junction between In0.4375Ga0.5625As0.1875P0.8125 and ZnSe grown on GaAs0.625Sb0.375(110) by ML-HSE06+SOC (remark: this method failed a lab check) → electron barrier from the first layer into the second 0.11 eV
VN contact on CdS (10-10) by ML-r²SCAN → interface energy 0.56 J/m²
PtSi/a-SiO2 stack by ML-r²SCAN (remark: a learned potential made the glass) → unrelaxed work of separation 0.57 J/m²
monoclinic HfO2 (P2_1/c, #14), H interstitial, optimal growth conditions for forming the defect by ML-r²SCAN with HSE06 band edges (remark: further charges may be stable) → formation energy with Fermi level in mid gap 1.08 eV
I4/mmm BaO2(001) on P63/mmc MoTe2(0001) by ML-r²SCAN+rVV10 (remark: this method failed a lab check) → work of separation 0.37 J/m²
a-Li–Ta–Ge–O (43.9 at.% Li, 6.5 at.% Ta, 3.8 at.% Ge and 45.8 at.% O) by ML-r²SCAN+rVV10 (remark: a learned potential made the glass) → formation energy -2.42 eV/atom
monolayer ZrSe3 on Ga(010) by ML-r²SCAN+rVV10 → unrelaxed work of separation 1.26 J/m²
YGa2 contact on InGaAs2 (001) by ML-r²SCAN with HSE06 band edges (remark: this method failed a lab check) → electron barrier -0.28 eV
crystalline Ag3Au/a-HfO2 stack, interfacial oxygen 4.5 nm⁻² by ML-r²SCAN (remark: a learned potential made the glass) → unrelaxed work of separation 2.85 J/m²
a-SiO (atomic ratio Si:O = 58:42) by ML-r²SCAN+D3 (remark: a learned potential made the glass) → formation energy -1.41 eV/atom
Ni2In3 contact on Ge (111) by ML-r²SCAN → interface energy 0.74 J/m²
LaGd6ScNi2S14 (Cc), at 300 K by ML-r²SCAN → isotopically pure lattice thermal conductivity 1.08 W/(m K)
hexagonal La3IrPd2Sn3 (P-62m, #189), La vacancy (Va(La)) diffusion, path: the easiest by ML-r²SCAN on a learned potential's paths → migration barrier 1.94 eV
trigonal Mo2C (P-31m, #162) by ML-r²SCAN → mean linear thermal expansion at 300 K 5.5 ppm/K
amorphous Si82Sc9Sr9 oxide by ML-r²SCAN (remark: a learned potential made the glass) → formation energy -3.02 eV/atom
a-SbSeS (atomic ratio Sb:Se:S = 35:31:34) by ML-r²SCAN (remark: a learned potential made the glass) → static dielectric constant 22.9
rhombohedral Mg4FeS5 (R-3m, #166) by ML-r²SCAN → bulk modulus 83 GPa
tetragonal BaMg(O2)2 (P4/mmm, #123) by ML-HSE06 → electronic permittivity 3.07
hexagonal Ti3Pd (P6_3/mmc, #194) by ML-r²SCAN → shear modulus 43.6 GPa
DyYAsPO8 (P-1) by ML-r²SCAN → electronic permittivity 3.31
Cu2Sb contact on Si (100) by ML-r²SCAN → interface energy 0.71 J/m²
Ba3Y2O5Cl2 (I4/mmm) by ML-r²SCAN → hole mass 1.91 m_e
ScSbS3 (Pnma), neutral Sb vacancy, Sb-rich by ML-r²SCAN+rVV10 → defect formation energy 2.99 eV
junction between In0.4375Ga0.5625As and AlSb grown on GaSb(001) by ML-HSE06+SOC (remark: this method failed a lab check) → hole barrier from the first layer into the second 0.01 eV